- ordered Sr0.25Ca0.75Cu (space group P3m1, #156): ML-r2SCAN+rVV10 d(log moment)/d(log volume) -0.8
- CsMn3(HAsO4)2(AsO4) (space group P-62m, #189): ML-r2SCAN+U d(log moment)/d(log volume) 0.0
- Y2MnZnC (space group P-1): ML-r2SCAN d(log moment)/d(log volume) 0.8
- Ca2MoRu3O9 (space group Fm-3m): ML-r2SCAN d(log moment)/d(log volume) 0.6
- K2CuV2O4(PO4)2 (space group P2_1/c, #14): ML-r2SCAN d(log moment)/d(log volume) 0.0
- V6Ga2Al (space group P-1): ML-r2SCAN d(log moment)/d(log volume) 7.4
- Cs2EuTiS4 (space group Pna21): ML-r2SCAN d(log moment)/d(log volume) 0.0
- MgMnGaSe4 (space group P4_122, #91): ML-r2SCAN d(log moment)/d(log volume) 0.4
- Pb2AgReO6 (space group Fm-3m, #225): ML-r2SCAN d(log moment)/d(log volume) 0.4
- Sr2FeZnGe2 (space group P-6m2, #187): ML-r2SCAN d(log moment)/d(log volume) 0.3
- Co7Pd (space group Fm-3m, #225): ML-r2SCAN d(log moment)/d(log volume) 0.4
- Sr7HfTi8Co12 (space group Cm, #8): ML-r2SCAN d(log moment)/d(log volume) 2.4
- Sr2CeMnO6 (space group P21/c): ML-r2SCAN+U d(log moment)/d(log volume) 0.3
- Li6YSbIrO8 (space group C2/c, #15): ML-r2SCAN d(log moment)/d(log volume) 0.3
- V2Ni2RhScAl2 (space group P-4m2, #115): ML-r2SCAN d(log moment)/d(log volume) 2.3
- MnCuMoO6 (space group P42nm): ML-r2SCAN+U d(log moment)/d(log volume) 0.5
- NbV4ZnCo9Pt (space group P-3m1, #164): ML-r2SCAN d(log moment)/d(log volume) 1.5
- Ti4VZn3 (space group P4/mmm, #123): ML-r2SCAN d(log moment)/d(log volume) 1.8
- BaIr4Si4 (space group I4/m): ML-r2SCAN d(log moment)/d(log volume) 1.9
- Mn4TiS8 (space group R-3m, #166): ML-r2SCAN d(log moment)/d(log volume) 0.6
- AgMnCr4O8 (space group Fm-3m, #225): ML-r2SCAN d(log moment)/d(log volume) 0.2
- GaCrPO6 (space group P4_2nm, #102): ML-r2SCAN+U d(log moment)/d(log volume) 0.9
- MgMn4V3P16O50 (space group I-4): ML-r2SCAN+U d(log moment)/d(log volume) 0.1
- ScCr4Pb2 (space group Pnnm, #58): ML-r2SCAN d(log moment)/d(log volume) 0.7
- Ca9Ga8Ir3W4 (space group P-3m1, #164): ML-r2SCAN d(log moment)/d(log volume) 1.6
- CrRh2Pt5 (space group I4/mmm, #139): ML-r2SCAN d(log moment)/d(log volume) 1.5
- TiPt4V5 (space group P4/mmm, #123): ML-r2SCAN d(log moment)/d(log volume) 4.3
- Mn(BF4)2 (space group C2/m): ML-r2SCAN+U+rVV10 d(log moment)/d(log volume) 0.0
- CoFe4CuGa2 (space group P4/mmm, #123): ML-r2SCAN d(log moment)/d(log volume) 0.7
- Nb2Os21B6 (space group Fm-3m, #225): ML-r2SCAN d(log moment)/d(log volume) 6.4
- Mn2Co6Si9Ge (space group Pnma): ML-r2SCAN d(log moment)/d(log volume) 3.2